Predictions of a model fitted to DFT for possibly hypothetical materials (not simulated directly).

ML-DFT (r2SCAN) run on O-doped W at 800 K finished: free energy of grain boundary segregation = -3.13 eV